Values estimated by a neural network for real and hypothetical materials:

Calculations on the interface between crystalline Re3RuC4 and a-Al2O3 with ML-r2SCAN (remark: a learned potential made the glass) yield a unrelaxed work of separation of 1.25 J/m².